Surrogate-model predictions

With surrogate HSE06 hybrid DFT, we obtain for C on Zn's site next to interstitial O in wurtzite ZnO in P63mc a binding energy Eb (positive means attraction) for C_{Zn}[2+] + Oᵢ[0] → (C_{Zn}-Oᵢ)[2+] of 1.14 eV.
Calculations on a Nᵢ-Pd_{Si} pair in diamond cubic Si in Fd-3m with surrogate HSE06 hybrid DFT yield a binding energy Eb (positive means attraction) for EF at the VBM of 0.87 eV.
With estimated HSE06 hybrid DFT, we obtain for a V_{In}-Na_{In} pair in bixbyite In₂O₃ in Ia-3 a binding energy Eb (positive means attraction) for neutral pair from neutral constituents of 1.99 eV.
Calculations on a Naᵢ-Sr_{Sn} pair in rutile SnO₂ in P4₂/mnm with surrogate HSE06 hybrid DFT yield a binding energy Eb (positive means attraction) for Sr_{Sn}[0] + Naᵢ[+] → (Sr_{Sn}-Naᵢ)[+] of 0.48 eV.